Estimates, from a fitted model

For each compound: ML-estimated lattice constant a [angstroms]; ML-estimated ΔH_f [eV/atom]
Zr3AlC (space group Pm-3m) 4.258 -0.69
Zn3In2Si3O12 (space group Ia-3d) 11.65 -2.47
CsBiO2 (space group R-3m) 8.56 -1.44
K2SrO2 (space group I4/mmm) 4.151 -2.01
LiNiSnZn (space group F-43m) 6.220 -0.37
dysprosium trihydride (space group P63/m) 6.145 -0.63
Ti2SiRh6 (space group Fm-3m) 7.39 -0.80
Sc0.1Lu0.9PdSn (space group F-43m) 7.50 -0.93
CeGa0.94Al0.06Sb2 (space group I41/amd) 8.02 -0.77
Gd0.83Y0.17Ni3 (space group R-3m) 5.127 -0.36
La4PtGa (space group F-43m) 12.16 -0.67
YLaH3N3 (space group P63/m) 6.050 -1.02
Cu7.1968Co1.7992I1.04Si2.964 (space group P63/m) 9.35 -0.18
Mn3NiN0.8004C0.0696 (space group Pm-3m) 3.889 -0.27
Mg2MnB2Rh5 (space group P4/mbm) 9.25 -0.54
LaAs12Pt4 (space group Im-3) 9.26 -0.55